Crystal	Method	Interfacial energy [J m-2]
ZnSe(001) contacted by Cr	ML-r2SCAN	1.9
Cd2SeTe(110) contacted by LaZn	ML-r2SCAN	-1.9